Predictions of a model fitted to DFT

formula & symmetry & system & functional & Em [eV] \\
\hline
C3ScTiW2 & Cm, monoclinic & titanium vacancy (V_{Ti}) diffusion, path: the easiest & ML-r2SCAN on a learned potential's paths & 3.86 \\